# Learned estimates of DFT results for materials that may not exist (not simulated directly)

Calculations on hexagonal BLaPd₄ [P6/mmm, No. 191] with ML-r²SCAN yield an interband part of Im ε(ω) at a photon energy of 1 eV of 32.
With ML-r²SCAN, we obtain for orthorhombic LaRh₅Sb₂ [Immm, No. 71] an interband part of Im ε(ω) at a photon energy of 1 eV of 39.
Calculations on monoclinic Hg₅Pd₂ [Cm, No. 8] with ML-r²SCAN yield an interband part of Im ε(ω) at a photon energy of 1 eV of 35.
Calculations on Ti2SiGe2S [P4/mcc] with ML-r²SCAN yield an interband part of Im ε(ω) at a photon energy of 1 eV of 20.
Calculations on Ca5Mg6Sc4Zn16Ga [P4/mmm] with ML-r²SCAN yield an interband part of Im ε(ω) at a photon energy of 1 eV of 34.
With ML-r²SCAN, we obtain for hexagonal Co₃PdRh₃VZn₄ [P-62m, No. 189] an interband part of Im ε(ω) at a photon energy of 1 eV of 48.
Calculations on triclinic Ag₂Au₄InLaMg₇Ni₂ [P-1, No. 2] with ML-r²SCAN yield an interband part of Im ε(ω) at a photon energy of 1 eV of 41.
With ML-r²SCAN, we obtain for Si2CuPtAu6 [C2/m] an interband part of Im ε(ω) at a photon energy of 1 eV of 38.
With ML-r²SCAN, we obtain for monoclinic B₂BaLa₂Rh₈Th [P2/m, No. 10] an interband part of Im ε(ω) at a photon energy of 1 eV of 29.
Calculations on orthorhombic Ag₃AlMg₂ [Cmmm, No. 65] with ML-r²SCAN yield an interband part of Im ε(ω) at a photon energy of 1 eV of 13.
With ML-r²SCAN, we obtain for orthorhombic Cu₅Hf₄PTi₂ [Immm, No. 71] an interband part of Im ε(ω) at a photon energy of 1 eV of 39.
With ML-r²SCAN, we obtain for orthorhombic Ga₈PtTe₂ [Imm2, No. 44] an interband part of Im ε(ω) at a photon energy of 1 eV of 37.
Calculations on rhombohedral HfMg₃Rh₄ [R-3m, No. 166] with ML-r²SCAN yield an interband part of Im ε(ω) at a photon energy of 1 eV of 24.
Calculations on hexagonal Cu₁₂P₇Se₂ [P-6, No. 174] with ML-r²SCAN yield an interband part of Im ε(ω) at a photon energy of 1 eV of 28.
Calculations on orthorhombic PaPd₁₂Sc₃ [Pmmn, No. 59] with ML-r²SCAN yield an interband part of Im ε(ω) at a photon energy of 1 eV of 13.
With ML-r²SCAN, we obtain for rhombohedral Mn₄O₈Sc [R-3m, No. 166] an interband part of Im ε(ω) at a photon energy of 1 eV of 1.5.
Calculations on orthorhombic AlHfRh [Cmcm, No. 63] with ML-r²SCAN yield an interband part of Im ε(ω) at a photon energy of 1 eV of 28.
With ML-r2SCAN+rVV10, we obtain for ScBiSe [I4/mmm] an interband part of Im ε(ω) at a photon energy of 1 eV of 6.
With ML-r²SCAN, we obtain for orthorhombic La₆MnZn₅ [Immm, No. 71] an interband part of Im ε(ω) at a photon energy of 1 eV of 35.
With ML-r²SCAN, we obtain for Mn6Sn2S [P-62m] an interband part of Im ε(ω) at a photon energy of 1 eV of 31.
Calculations on orthorhombic Rh₅V [Cmmm, No. 65] with ML-r²SCAN yield an interband part of Im ε(ω) at a photon energy of 1 eV of 96.
Calculations on orthorhombic B₂Co₁₅Ho₃Si₆Zr₂ [Imma, No. 74] with ML-r²SCAN yield an interband part of Im ε(ω) at a photon energy of 1 eV of 34.
With ML-r²SCAN, we obtain for monoclinic Ag₆CaLa [C2/m, No. 12] an interband part of Im ε(ω) at a photon energy of 1 eV of 34.
Calculations on cubic N₈Th₇ [Fm-3m, No. 225] with ML-r²SCAN yield an interband part of Im ε(ω) at a photon energy of 1 eV of 7.
With ML-r²SCAN, we obtain for hexagonal CaMg₃Zn₄ [P6₃/mmc, No. 194] an interband part of Im ε(ω) at a photon energy of 1 eV of 58.
Calculations on tetragonal Co₃Mn₄Rh [I4/mmm, No. 139] with ML-r²SCAN yield an interband part of Im ε(ω) at a photon energy of 1 eV of 24.
With ML-r²SCAN, we obtain for Er14Cr2FeSi21Rh16 [Pmm2] an interband part of Im ε(ω) at a photon energy of 1 eV of 28.
With ML-r²SCAN, we obtain for monoclinic GeLa₈Zn₂ [C2/m, No. 12] an interband part of Im ε(ω) at a photon energy of 1 eV of 50.
With ML-r²SCAN, we obtain for YLa2Pt9 [P4/mmm] an interband part of Im ε(ω) at a photon energy of 1 eV of 7.
With ML-r²SCAN, we obtain for SrCu2Mg10 [Fmmm] an interband part of Im ε(ω) at a photon energy of 1 eV of 41.
Calculations on trigonal Hf₄N₂₀Zr₁₅ [P-3m1, No. 164] with ML-r²SCAN yield an interband part of Im ε(ω) at a photon energy of 1 eV of 13.
With ML-r²SCAN, we obtain for monoclinic Mg₂Sb₄Zr₃ [Pm, No. 6] an interband part of Im ε(ω) at a photon energy of 1 eV of 22.